Estimates for ideal, clean interfaces

hexagonal niobium diboride (10-11)/cubic indium arsenide (110) | surrogate r²SCAN+rVV10 (remark: this method failed a lab check: work of separation) | work of separation W_sep 1.28 J m-2
rhombohedral bismuth(0001)/trigonal Ni2In3(10-10) | surrogate r²SCAN+rVV10 | work of separation W_sep 1.08 J m-2
trigonal Ni2In3(01-11)/orthorhombic Ba5Sb4(100) | surrogate r²SCAN+rVV10 (remark: this method failed a lab check: work of separation) | work of separation W_sep 1.3 J m-2
Ce(001) on LaAlO3(11−20) (rhombohedral perovskite structure) | surrogate r²SCAN+rVV10 (remark: this method failed a lab check: a work of adhesion's change between two substrates) | work of separation W_sep 2.06 J m-2